Compound  Method  Remark  Result
a-Ca$_{0.9}$Y$_{0.1}$O$_{1.05}$/Ga$_2$AsP  ML-r²SCAN with hybrid band edges  a learned potential made the glass; this method failed a lab check  conduction-edge offset (Ca$_{0.9}$Y$_{0.1}$O$_{1.05}$ relative to Ga$_2$AsP) 0.98 eV
a-Hf$_{0.6}$Ti$_{0.4}$O$_2$/Ge  ML-r²SCAN with hybrid band edges  a learned potential made the glass; this method failed a lab check  conduction-edge offset (Hf$_{0.6}$Ti$_{0.4}$O$_2$ relative to Ge) 1.79 eV
a-Nb$_{0.8}$Ca$_{0.2}$O$_{2.2}$/WSe$_2$ monolayer  ML-r²SCAN with hybrid band edges  a learned potential made the glass; this method failed a lab check  conduction-edge offset (Nb$_{0.8}$Ca$_{0.2}$O$_{2.2}$ relative to WSe$_2$) -0.01 eV
a-Ge$_{0.5}$Ta$_{0.5}$O$_{1.37}$N$_{0.59}$/GaN  ML-r²SCAN with hybrid band edges  a learned potential made the glass; this method failed a lab check  conduction-edge offset (Ge$_{0.5}$Ta$_{0.5}$O$_{1.37}$N$_{0.59}$ relative to GaN) 0.93 eV